# Values estimated by a neural network (not simulated directly)

| Crystal | Space group | Case | Theory | Remark | Result |
|---|---|---|---|---|---|
| Al with Ir in solid solution (500 K) | - | - | ML-r2SCAN | - | free energy change per solute atom on segregation from the bulk to grain boundaries -0.6 eV |
| LiHf3TiN4 | P3m1 | - | ML-r2SCAN, quasi-harmonic to first order | - | mean linear thermal expansion coefficient at room temperature from r2SCAN 8 ppm/K |
| Ba0.5Sr0.5TiO3/KNbO3 interface, (001) orientation, at the in-plane lattice constant of SrTiO3 | - | - | an ML model of a dielectric-dependent hybrid with spin–orbit coupling | this method failed a lab check | VBO (Ba0.5Sr0.5TiO3 − KNbO3) 0.3 eV |
| Ba2SrTeO6 | C2/m | temperature: 300 | ML-r2SCAN | - | isotopically pure average lattice thermal conductivity at room temperature (r2SCAN, BTE) 1.0 W/(m·K) |
| a-LaNbO4 deposited on GaP | - | - | ML-r2SCAN with hybrid band edges | a learned potential made the glass; this method failed a lab check | electron tunneling barrier 0.8 eV |
| Pt2MnAl | C2/m | - | ML-r2SCAN | - | ΔH_f -0.8 eV atom⁻¹ |
| Ba3P2O8(0001) grown on Ba3As2O8(0001) | - | - | ML-r2SCAN+rVV10 | this method failed a lab check | work of separation W_sep 1.1 J m-2 |
| a-Al–Pd–C–H (25 at.% Al, 18 at.% Pd, 24 at.% C and 33 at.% H, 2.820 g/cc) | - | - | ML-r2SCAN | a learned potential made the glass | zero-frequency dielectric constant 13 |